Fd-3m LaRu2(100) on I4/mmm Hf3Te2(001); ML-r²SCAN+rVV10 (remark: this method failed a lab check); interface separation energy 1.4 J/m²